Machine-learning estimates, not calculations

| formula | theory | remark | work of separation (WoS) [J/m2] |
|---|---|---|---|
| Fm-3m MgS(100) on P-43m Cu3VS4(110) | surrogate r²SCAN+rVV10 | - | 0.7 |
| P6/mmm MgB2(10-11) on P4/nmm AgLaOS(001) | surrogate r²SCAN+rVV10 | this method failed a lab check: work of separation | 1.5 |
| Fm-3m Pb (111)/Fm-3m Fe3Al (111) | surrogate r²SCAN+rVV10 | - | 2.2 |
| Fm-3m LaSb (100)/I4/mmm Ba2ZrO4 (001) | surrogate r²SCAN+rVV10 | this method failed a lab check: work of separation | 0.6 |
| Pm-3m PrHg (110)/P43212 Cu2S (100) | surrogate r²SCAN+rVV10 | this method failed a lab check: work of separation | 1.8 |
| I4/mmm Gd2BiO2 (001)/Im-3m W (110) | surrogate r²SCAN+rVV10 | - | 3.5 |
| I4/mmm NbPd3 (101)/Fm-3m HfN (100) | surrogate r²SCAN+rVV10 | - | 2.7 |
| I4/mmm WSi2 (110)/Fm-3m Pd (110) | surrogate r²SCAN+rVV10 | - | 4.4 |
| Pca21 HfO2 (110)/R-3m RbLaS2 (10-14) | surrogate r²SCAN+rVV10 | - | 0.9 |
| P4/mmm NbIr(101) on Fm-3m CoSi2(111) | surrogate r²SCAN+rVV10 | - | 4.1 |
| P63/mmc SrCuAs(10-10) on Fm-3m KCl(100) | surrogate r²SCAN+rVV10 | - | 0.4 |
| Pm-3m MgAg(111) on Fd-3m Si(100) | surrogate r²SCAN+rVV10 | this method failed a lab check: work of separation | 2 |
| Fm-3m Ir (100)/F-43m CuCl (110) | surrogate r²SCAN+rVV10 | this method failed a lab check: work of separation | 2 |
| P21/m Nb2Se3 (10-1)/P-62m Pd2Ge (10-10) | surrogate r²SCAN+rVV10 | - | 1.1 |
| Fm-3m Pd(111) on P63mc BeO(0001)B | surrogate r²SCAN+rVV10 | this method failed a lab check: work of separation | 1.4 |
| Pm-3m FeNi3 (100)/F-43m CdS (110) | surrogate r²SCAN+rVV10 | this method failed a lab check: work of separation | 2.2 |